Source of all values: a machine-learned model estimating the named method's output, not calculations or measurements. Some random noise has been added.

Entry for the W_i defect at the interface that SiGe(110) forms with Fe3Si (remark: an idealized interface): estimated r2SCAN interfacial dopant segregation energy = -3.8 eV.
According to estimated r2SCAN, the segregation energy (dopant energy at the best interface site minus that inside the semiconductor) for one vanadium atom in an interstitial position at the boundary between SiGe(110) and a film of Zr5Ge3 (remark: an idealized interface) equals -1.60 eV.
For the Os/Si(110) heterointerface hosting an interstitial Mn atom (remark: an idealized interface), the interface segregation energy at the estimated r2SCAN level of theory is -2.2 eV.
In the estimated r2SCAN description of Te on the Si sublattice at the interface between Er and Si(110) (remark: an idealized interface), the segregation energy (dopant energy at the best interface site minus that inside the semiconductor) is -2.6 eV.
Note on the Mo interstitial at the boundary between SiGe(110) and a film of Cu (remark: an idealized interface): best-site segregation energy with estimated r2SCAN is -1.6 eV.
What does estimated r2SCAN give for the segregation energy per dopant atom of N at a site normally held by Si located at the SiGe(001)/amorphous La0.9Ga0.1O1.5 boundary (remark: an idealized interface; a learned potential made the glass)? -1.3 eV.
The segregation energy (energy change on moving the dopant from inside the semiconductor to its most stable interface site) that estimated r2SCAN assigns to C at a site normally held by Si at the Si(111) face beneath a layer of ScNi2Ga (remark: an idealized interface) is -0.9 eV.
With exchange and correlation described by estimated r2SCAN, the solute segregation energy (energy with the dopant at its preferred interface site less that with it in the semiconductor) for a single Al interstitial located at the Si(001)/Pt2Ge (Fe2P type) boundary (remark: an idealized interface) is -4.0 eV.
System: vanadium at an interstitial site at the buried interface of TiAl2-covered Si(110) (remark: an idealized interface); functional: estimated r2SCAN; segregation energy: -1.8 eV.
Property: segregation energy (final minus initial energy as the dopant leaves the semiconductor interior for the best interface site); system: a single Pd interstitial at the Si(001) face beneath a layer of TiPdGe (remark: an idealized interface); estimated r2SCAN value: -1.1 eV.
The predicted segregation energy per dopant atom for substitutional Se at the plane of contact between V3Ge and Si(110) (remark: an idealized interface), using estimated r2SCAN, is -2.29 eV.
Next is a single Ti interstitial where La5Si3 (relaxed from COD 1531377) meets Ge(111) (remark: an idealized interface), where estimated r2SCAN puts the dopant segregation energy (best interface site relative to the semiconductor interior, negative if the interface is preferred) at -1.9 eV.
